# Values estimated by a neural network for real and hypothetical materials

Calculations on melt-quenched amorphous Te<sub>0.49</sub>Al<sub>0.37</sub>Si<sub>0.14</sub>O<sub>1.81</sub> with ML-DFT (r2SCAN) (remark: a learned potential made the glass) yield an ε(0) of 11.2. With ML-DFT (r2SCAN), we obtain for melt-quenched amorphous Ta<sub>0.93</sub>Sr<sub>0.07</sub>O<sub>2.4</sub> (remark: a learned potential made the glass) an ε(0) of 18.9. Calculations on amorphous Si77Sr23 oxynitride with 39% N with ML-DFT (r2SCAN) (remark: a learned potential made the glass) yield an ε(0) of 8.2. With ML-DFT (r2SCAN), we obtain for amorphous Si66Nb34 oxynitride with 49% N (remark: a learned potential made the glass) an ε(0) of 11.7. Calculations on non-crystalline In$_{2}$O$_{3}$-Ga$_{2}$O$_{3}$-ZnO-SnO$_{2}$ (molar ratio 51.2:14:21.5:13.2) with ML-DFT (r2SCAN) (remark: a learned potential made the glass) yield an ε(0) of 15.2. Calculations on amorphous Si42Ta29B29 oxide with ML-DFT (r2SCAN) (remark: a learned potential made the glass) yield an ε(0) of 6.61. With ML-DFT (r2SCAN), we obtain for melt-quenched amorphous La<sub>0.92</sub>Si<sub>0.08</sub>O<sub>1.54</sub> (remark: a learned potential made the glass) an ε(0) of 25.4. With ML-DFT (r2SCAN), we obtain for amorphous Al74Zr26 oxide (remark: a learned potential made the glass) an ε(0) of 12.4. With ML-DFT (r2SCAN), we obtain for melt-quenched amorphous Zr<sub>0.6</sub>Ti<sub>0.21</sub>Si<sub>0.19</sub>O<sub>2</sub> (remark: a learned potential made the glass) an ε(0) of 18.9. Calculations on melt-quenched amorphous Ta<sub>0.63</sub>In<sub>0.37</sub>O<sub>2.13</sub> with ML-DFT (r2SCAN) (remark: a learned potential made the glass) yield an ε(0) of 17.7. Calculations on amorphous Zn65Si25Ni10 oxide with ML-DFT (r2SCAN) (remark: a learned potential made the glass) yield an ε(0) of 10.0. With ML-DFT (r2SCAN), we obtain for melt-quenched amorphous Hf<sub>0.82</sub>Zr<sub>0.11</sub>Si<sub>0.07</sub>O<sub>x</sub> (remark: a learned potential made the glass) an ε(0) of 18.4. Calculations on melt-quenched amorphous Si<sub>0.59</sub>Zn<sub>0.17</sub>Al<sub>0.15</sub>Na<sub>0.09</sub>O<sub>1.62</sub> with ML-DFT (r2SCAN) (remark: a learned potential made the glass) yield an ε(0) of 5.74. Calculations on melt-quenched amorphous Si<sub>0.65</sub>Ba<sub>0.24</sub>Hf<sub>0.11</sub>O<sub>1.76</sub> with ML-DFT (r2SCAN) (remark: a learned potential made the glass) yield an ε(0) of 8.0. With ML-DFT (r2SCAN), we obtain for amorphous As17Se83 (remark: a learned potential made the glass) an ε(0) of 9.3. With ML-DFT (r2SCAN), we obtain for amorphous La46Al47Si7 oxide (remark: a learned potential made the glass) an ε(0) of 15.8.